At the ML-DD-RSH-CAM level, F on Se's site in Y2Te2Se (R-3m) (remark: further charges may be stable) shows a trap level Et − Ev (0/1+) of 1.55 eV.

According to ML-HSE06 hybrid DFT, Ti on the N site (Ti_N) in MgN2Ti (Pna2_1) (remark: further charges may be stable) has a trap level Et − Ev (0/1+) of 2.60 eV.

According to ML-HSE06 hybrid DFT, S at the N position (S_N) in GaN3Sr3 (P6_3/m) (remark: further charges may be stable) has a trap level Et − Ev (0/1+) of 1.43 eV.

At the ML-DD-RSH-CAM level, Mo on V's site in Bi8VSi7O28 (P1) (remark: further charges may be stable) shows a trap level Et − Ev (0/1+) of 2.47 eV.

According to ML-HSE06 hybrid DFT, Se on the Zn site (Se_Zn) in Cd7Se4Te4Zn (Cm) (remark: further charges may be stable) has a trap level Et − Ev (0/1+) of 0.25 eV.

According to ML-HSE06 hybrid DFT, I on O's site in ZnGa2O4 (Imma) (remark: further charges may be stable) has a trap level Et − Ev (0/1+) of 3.29 eV.

According to ML-HSE06 hybrid DFT, an interstitial H atom (H_i) in silver bismuth selenide (AgBiSe2) (R-3m) (remark: further charges may be stable) has a trap level Et − Ev (0/1+) of 0.69 eV.

At the ML-HSE06 hybrid DFT level, interstitial V in SrIrVO6 (C2) (remark: further charges may be stable) shows a trap level Et − Ev (0/1+) of 1.54 eV.

At the ML-HSE06 hybrid DFT level, Sc at the Ca position (Sc_Ca) in calcium fluoride (CaF2) (Fm-3m) (remark: further charges may be stable) shows a trap level Et − Ev (0/1+) of 8.02 eV.

According to ML-HSE06 hybrid DFT, interstitial In (In_i) in Ga2In7P4Sb5 (P1) (remark: further charges may be stable) has a trap level Et − Ev (0/1+) of 0.74 eV.

According to ML-HSE06 hybrid DFT, Dy at the Ca position (Dy_Ca) in calcium pyrovanadate (Ca2V2O7) (C2/m) (remark: further charges may be stable; 4f levels left out) has a trap level Et − Ev (0/1+) of 3.77 eV.

According to ML-r2SCAN with HSE06 band edges, Zr at the Ga position (Zr_Ga) in gallium(III) oxide (Ga2O3) (C2/m) (remark: further charges may be stable) has a trap level Et − Ev (0/1+) of 4.16 eV.

At the ML-r2SCAN with HSE06 band edges level, a F vacancy defect (Vac_F) in F6LuSc (R-3) (remark: further charges may be stable) shows a trap level Et − Ev (0/1+) of 7.23 eV.

According to ML-DD-RSH-CAM, Nb on H's site in H15C16SN3O3 (C2/m) (remark: further charges may be stable) has a trap level Et − Ev (0/1+) of 2.35 eV.

According to ML-HSE06 hybrid DFT, Fe at the Al position (Fe_Al) in strontium thioaluminate (SrAl2S4) (Fddd) (remark: further charges may be stable) has a trap level Et − Ev (0/1+) of 0.16 eV.

At the ML-r2SCAN+rVV10 with HSE06 band edges level, In at the Cd position (In_Cd) in Cd4STe3 (Pmn2_1) (remark: further charges may be stable) shows a trap level Et − Ev (0/1+) of 1.57 eV.